A fitted model's guesses for real and hypothetical materials:

We ran ML-HSE06 on Li$_{2}$Ca$_{9}$Y$_{2}$Hg$_{3}$Se$_{16}$ in P2$_{1}$/c and found that its high-frequency dielectric constant is 5.96.

When Ru$_{4}$P$_{3}$Te$_{2}$ in R3m is calculated with ML-r2SCAN+D4, the bulk modulus is 137 GPa.

We ran ML-r2SCAN+rVV10 on ML SnSe$_{2}$ in contact with Cd(0001) and found that its work of separation without relaxation is 0.67 J/m².

When Si covered by Al$_{0.5}$Ge$_{0.5}$O$_{1.5}$N$_{0.17}$ is calculated with ML-r2SCAN with hybrid band edges (remark: a learned potential made the glass; this method failed a lab check), the conduction-band edge of the insulator above that of the semiconductor is 0.64 eV.

When Be$_{3}$Si$_{2}$Te$_{5}$ in I4$_{1}$/acd is calculated with ML-r2SCAN+D4, the predicted band gap is 0.74 eV.

We ran ML-r2SCAN+U on SrCuCrF7 in Cc and found that its m$_{e}$* is 19.1 m_0.

When the (0001) facet of Sc$_{3}$InC$_{2}$ in P6$_{3}$/mmc is calculated with an ML model of the study of adsorption in HSE06 (starting from r2SCAN's structures), the ΔE$_{ads}$(COOH) at the HSE06 level is -3.00 eV.

We ran ML-r2SCAN and r2SCAN+rVV10 on PbS3 in P21/m and found that its ε$_{s}$ is 25.9.

We ran ML-r2SCAN+rVV10 on hexagonal MoTe$_{2}$(0001) with a Sb(01$\bar{1}$5) overlayer (remark: this method failed a lab check) and found that its work of interfacial separation is 0.32 J/m².

We ran ML-r2SCAN+rVV10 with HSE06 band edges on the interface between Ru(0001) and berlinite-structured GaPO$_{4}$(01$\bar{1}$2) and found that its E$_{c}$ − E$_{F}$ at the interface is 2.62 eV.

We ran ML-HSE06 on SrMgOTe in P3m1 and found that its predicted band gap is 2.91 eV.

We ran ML-r²SCAN on CaScTi$_{2}$Cr$_{2}$N$_{3}$ in C2/m and found that its average linear thermal expansivity at T = 300 K is 7.9 ppm/K.

When ZrO$_{2}$ with a crystalline HfTiN$_{2}$ metal gate is calculated with ML-r²SCAN (remark: a learned potential made the glass), the ideal work of separation with unrelaxed surfaces is 2.58 J/m².

When PaZrMoO6 in P-31c is calculated with ML-r2SCAN+U, the hole effective mass is 5.4 m_0.

When monolayer BiOI on Td-WTe2 is calculated with ML-r2SCAN+rVV10, the work of separation without relaxation is 0.21 J/m².

When F-43m ZnS(110) on F-43m ScPdSb(100) is calculated with ML-r2SCAN+rVV10 (remark: this method failed a lab check), the work of interfacial separation is 0.75 J/m².

When BaScFe5Cu3O14 in R3 is calculated with ML-r2SCAN+U and PBEsol+U, the ε$_{s}$ is 34.6.

When amorphous Mg51Si37Al12 oxide is calculated with ML-r²SCAN (remark: a learned potential made the glass), the ΔE$_{f}$ is -2.95 eV/atom.

We ran ML-HSE06 with spin-orbit coupling where it matters, averaged at 300 K on Tl$_{2}$Hg$_{3}$SeS$_{3}$ in C2/c and found that its average hole effective mass (HSE06) is 0.89 m_0.

We ran ML-HSE06 on Si$_{0.78}$Mg$_{0.15}$Y$_{0.07}$O$_{x}$N$_{y}$ glass (N/(N+O) = 0.37) (remark: a learned potential made the glass) and found that its predicted gap with tail states is 4.46 eV.

When YSb$_{3}$Si$_{4}$As$_{16}$Te$_{12}$ in P1 is calculated with ML-r²SCAN, the bulk modulus is 14.5 GPa.

When the (10-13) surface of Sr3N2 in P-3m1 is calculated with ML-r²SCAN, the r2SCAN-calculated hydrogen adsorption energy ΔE_H is -1.06 eV.

When a neutral scandium vacancy in YSc$_{12}$Co$_{7}$Si$_{7}$ in P$\bar{6}$m2 (Sc-rich) is calculated with ML-r²SCAN, the formation energy is 1.93 eV.

When a neutral In vacancy in InAuZn2 in I4/mmm (In-rich) is calculated with ML-r²SCAN, the formation energy is -0.04 eV.